MnVF₅ [Pbam, #55]
functional: ML-r2SCAN+U and HSE06
frequency of the strongest IR mode: 520 1/cm